Estimates from a network trained on simulations for possibly hypothetical materials (not simulated directly)

[ML-r²SCAN+rVV10] monolayer BiOBr on PdBi2: work of separation without relaxation = 0.28 J/m2
[ML-r²SCAN+rVV10] single-layer MoS2/CoSi2(110): work of separation without relaxation = 0.66 J/m2
[ML-r²SCAN+rVV10] single-layer Sb2Te3/Sc(0001): work of separation without relaxation = 4.09 J/m2
[ML-r²SCAN+rVV10] monolayer InSe on Cu(100): work of separation without relaxation = 0.85 J/m2
[ML-r²SCAN+rVV10] monolayer Bi2Te3 on Ir(100): work of separation without relaxation = 2.86 J/m2
[ML-r²SCAN+rVV10] single-layer GaSe/Ta(111): work of separation without relaxation = 5.28 J/m2
[ML-r²SCAN+rVV10] single-layer MoSe2/Mg(0001): work of separation without relaxation = 0.50 J/m2
[ML-r²SCAN+rVV10] single-layer SnS/NiTe2: work of separation without relaxation = 0.40 J/m2